Machine-learning estimates, not calculations

compound	space group	system	theory	remark	result
hexagonal La$_2$O$_3$	P$\bar{3}$m1	vanadium interstitial complexed with the H interstitial	ML-predicted HSE06 hybrid DFT	shallow levels aren't counted	E(4+/3+) - E$_{VBM}$ 2.68 eV
2H-WS$_2$	P6$_3$/mmc	Nb incorporated on the W sublattice complexed with Lu incorporated on the W sublattice (NbW–LuW)	estimated HSE06 hybrid DFT	shallow levels aren't counted	E(-/2-) - E$_{VBM}$ 0.44 eV
InGaZnO$_4$	P2/m	Lu incorporated on the In sublattice complexed with Be incorporated on the In sublattice (LuIn–BeIn), ordered arrangement of the alloy atoms	ML-estimated HSE06 hybrid DFT	shallow levels aren't counted	E(2+/+) - E$_{VBM}$ 0.01 eV
theta-Al$_2$O$_3$	C2/m	Li incorporated on the Al sublattice complexed with Hf incorporated on the Al sublattice (LiAl–HfAl)	surrogate HSE06 hybrid DFT	shallow levels aren't counted	acceptor ionization energy (0/-) 1.11 eV
wurtzite AlN	P6$_3$mc	vacancy on the N sublattice complexed with In incorporated on the Al sublattice (VN–InAl)	ML-HSE06 hybrid DFT	shallow levels aren't counted	E(-/2-) - E$_{VBM}$ 5.22 eV
α-quartz SiO2	P3221	Ga on O's site next to interstitial Na	ML-estimated HSE06 hybrid DFT	shallow levels aren't counted	E(4+/3+) - E$_{VBM}$ 0.83 eV
zinc-blende GaAs	F$\bar{4}$3m	Nb incorporated on the Ga sublattice complexed with a Ga-on-As antisite (NbGa–GaAs)	ML-HSE06 hybrid DFT	shallow levels aren't counted	E(+/0) - E$_{VBM}$ 0.1 eV
monoclinic HfO$_2$	-	F interstitial complexed with the Cu interstitial ($\mathrm{F_{i}}$–$\mathrm{Cu_{i}}$)	ML-estimated HSE06 hybrid DFT	shallow levels aren't counted	E(2+/+) - E$_{VBM}$ 0.99 eV
h-BN	P63/mmc	interstitial Co next to interstitial Na	surrogate HSE06 hybrid DFT	shallow levels aren't counted	E(+/0) - E$_{VBM}$ 3.54 eV
B3 AlAs	-	Li interstitial complexed with Na incorporated on the Al sublattice ($\mathrm{Li_{i}}$–$\mathrm{Na_{Al}}$)	estimated HSE06 hybrid DFT	shallow levels aren't counted	E(+/0) - E$_{VBM}$ 0.17 eV
wurtzite ZnO	P6$_3$mc	Sn incorporated on the Zn sublattice complexed with Be incorporated on the Zn sublattice (SnZn–BeZn)	surrogate HSE06 hybrid DFT	shallow levels aren't counted	E(2+/+) - E$_{VBM}$ 2.31 eV
zinc-blende GaP	F$\bar{4}$3m	Mn interstitial complexed with a P-on-Ga antisite ($\mathrm{Mn_{i}}$–$\mathrm{P_{Ga}}$)	ML-estimated HSE06 hybrid DFT	shallow levels aren't counted	acceptor ionization energy (0/-) 1.93 eV
diamond (C)	-	Mn interstitial complexed with S on a lattice site ($\mathrm{Mn_{i}}$–$\mathrm{S_{C}}$)	ML-predicted HSE06 hybrid DFT	shallow levels aren't counted	E(3+/2+) - E$_{VBM}$ 0.64 eV
alpha-GaN	-	Mn incorporated on the Ga sublattice complexed with Cu incorporated on the Ga sublattice (MnGa–CuGa)	estimated HSE06 hybrid DFT	shallow levels aren't counted	E(-/2-) - E$_{VBM}$ 1.92 eV
CuAu-I ordered InGaAs$_2$	P$\bar{4}$m2	Ta incorporated on the Ga sublattice complexed with N incorporated on the As sublattice (TaGa–NAs), ordered arrangement of the alloy atoms	estimated HSE06 hybrid DFT	shallow levels aren't counted	E(2+/+) - E$_{VBM}$ 0.16 eV
β-Ga2O3	C2/m	vacancy of Ga next to a vacancy of Ga	ML-HSE06 hybrid DFT	shallow levels aren't counted	E(3-/4-) - E$_{VBM}$ 2.5 eV